Machine-learning estimates, not calculations

[ML-predicted r2SCAN+rVV10] wurtzite-type ZnO(112̄0)/Al(001) interface (remark: this method failed a lab check: a work of adhesion's change between two substrates): separation work = 1.88 J/m²
[ML-predicted r2SCAN+rVV10] TiAl(101) on Ta2O5(110) (B-type pentoxide structure) (remark: this method failed a lab check: a work of adhesion's change between two substrates): separation work = 1.65 J/m²
[ML-predicted r2SCAN+rVV10] Bi(0001) [R3̄m]/Hf(0001) [P6₃/mmc] stack: ideal work of separation (W_sep) = 1.53 J/m²
[ML-predicted r2SCAN+rVV10] ErAs(100) [Fm3̄m]/Al(111) [Fm3̄m] stack: ideal work of separation (W_sep) = 1.14 J/m²
[ML-predicted r2SCAN+rVV10] V₂C(110) [Pbcn]/VNi₃(001) [I4/mmm] stack: ideal work of separation (W_sep) = 4.98 J/m²
[ML-predicted r2SCAN+rVV10] fluorite-type ThO₂(111)/CuAu(101) interface (remark: this method failed a lab check: a work of adhesion's change between two substrates): separation work = 0.78 J/m²
[ML-predicted r2SCAN+rVV10] Fe(111) [Im3̄m]/HfMo₂(111) [Fd3̄m] stack: ideal work of separation (W_sep) = 4.53 J/m²
[ML-predicted r2SCAN+rVV10] AgMg(110) on N-ended TaN(10−12) (tungsten carbide structure) (remark: this method has passed no lab check, and failed one on pairs that react): separation work = 2.15 J/m²